{"formula": "PrMgPO", "sg": "P222", "case": "(012) surface", "xc": "ML-r²SCAN", "remark": "4f levels left out", "VBM depth below vacuum [eV]": 4.2}
{"formula": "hexagonal Hf", "sg": "#194", "case": "dilute Pt impurity", "xc": "ML-r²SCAN", "solution energy E_sol (elemental solute reference) [eV]": -1.0}
{"formula": "matlockite-type NdOCl", "case": "Fe on the Nd site", "xc": "ML-r2SCAN with HSE06 band edges", "remark": "further charges may be stable; 4f levels left out", "trap level Et − Ev (0/1-) [eV]": 3.0}
{"formula": "interface of β-Ga1.5Al0.5O3 with β-Al0.25In0.25Ga1.5O3 on a (001) β-Al0.75Ga1.25O3 substrate", "xc": "an ML model of a dielectric-dependent hybrid+SOC", "remark": "this method failed a lab check", "conduction band lineup (β-Al0.25In0.25Ga1.5O3 measured from β-Al0.5Ga1.5O3) [eV]": -0.4}
{"formula": "monoclinic SbCrO3", "sg": "#11", "case": "V_O center", "xc": "ML-DD-RSH-CAM", "remark": "further charges may be stable", "trap level Et − Ev (0/1-) [eV]": 2.4}
{"formula": "crystalline Zr3WN4–Al2O3 interface, with 4.5 O/nm² at the interface", "xc": "ML-r²SCAN", "remark": "a learned potential made the glass", "rigid work of separation [J/m2]": 4.4}
{"formula": "Ta3Sn deposited on SiGe(110)", "xc": "ML-r2SCAN with HSE06 band edges", "remark": "this method failed a lab check", "n-type Schottky barrier height [eV]": 0.6}
{"formula": "amorphous Sr80Si20 oxide", "xc": "ML-r²SCAN", "remark": "a learned potential made the glass", "static dielectric constant ε0": 12}